Estimates for ideal, clean interfaces

Q: What does estimated r2SCAN+rVV10 give for disilicon dinitride oxide (010) (Cmc21) covered by nickel(111) (Fm-3m) (remark: this method failed a lab check: work of separation)?
A: The work per unit area to separate the interface into two free surfaces is 2.31 J/m².

Q: What does estimated r2SCAN+rVV10 give for yttrium iodide (0001) (R-3) covered by vanadium aluminum carbide (0001) (P63/mmc) (remark: this method failed a lab check: work of separation)?
A: The work per unit area to separate the interface into two free surfaces is 0.8 J/m².

Task: estimate the estimated r2SCAN+rVV10 result for lead selenide (100) (Fm-3m) covered by indium(101) (I4/mmm) (remark: this method failed a lab check: work of separation).
Answer: work per unit area to separate the interface into two free surfaces 0.61 J/m²

Task: estimate the estimated r2SCAN+rVV10 result for SrZrN2(10-14) (R-3m) covered by titanium monosilicide (001) (Pnma) (remark: this method failed a lab check: work of separation).
Answer: work per unit area to separate the interface into two free surfaces 1.91 J/m²